ML-r2SCAN predicts that ScRh2Al2N in R-3m has an electron-phonon resistivity at 300 K of 21.0 μΩ-cm.